Estimates for ideal, clean interfaces

ML-predicted r2SCAN+rVV10 predicts that P4/mbm Hf3Si2(110) on Pm-3m Pd3Sn(111) has an interfacial work of separation of 3.9 J/m².
ML-predicted r2SCAN+rVV10 gives tetragonal Mo2N(100) deposited on trigonal SrZn2As2(10-11) (remark: this method failed a lab check: work of separation) an interfacial work of separation of 1.5 J/m².
ML-predicted r2SCAN+rVV10 predicts that P-3m1 Zr5Te6(10-10) on P-3m1 SrZn2P2(0001) (remark: this method failed a lab check: work of separation) has an interfacial work of separation of 0.6 J/m².
ML-predicted r2SCAN+rVV10 predicts that trigonal Ti6O(0001) deposited on orthorhombic Si2N2O(010) (remark: this method failed a lab check: work of separation) has an interfacial work of separation of 3.7 J/m².
ML-predicted r2SCAN+rVV10 gives tetragonal Ti3Ge(110) deposited on hexagonal close-packed Os(10-10) an interfacial work of separation of 4.9 J/m².
ML-predicted r2SCAN+rVV10 gives hexagonal NiAs(10-10) deposited on hexagonal AlB2(0001) an interfacial work of separation of 1.8 J/m².
ML-predicted r2SCAN+rVV10 gives R-3m KTbS2(0001) on R-3m RbHoS2(11-20) an interfacial work of separation of 0.4 J/m².
ML-predicted r2SCAN+rVV10 gives hexagonal NiSb(0001) deposited on rhombohedral CaCO3(0001) (remark: this method failed a lab check: work of separation) an interfacial work of separation of 0.9 J/m².
ML-predicted r2SCAN+rVV10 predicts that orthorhombic Cr3C2(100) deposited on orthorhombic GeS(100) (remark: this method failed a lab check: work of separation) has an interfacial work of separation of 2.6 J/m².
ML-predicted r2SCAN+rVV10 gives face-centered cubic Rh(111) deposited on cubic Rb2O(111) (remark: this method failed a lab check: work of separation) an interfacial work of separation of 0.7 J/m².
ML-predicted r2SCAN+rVV10 predicts that P63/mmc Cr2AlC(0001) on Cmcm VB(010) has an interfacial work of separation of 6 J/m².
ML-predicted r2SCAN+rVV10 gives Im-3m Nb(110) on Fm-3m LiBr(110) (remark: this method failed a lab check: work of separation) an interfacial work of separation of 0.8 J/m².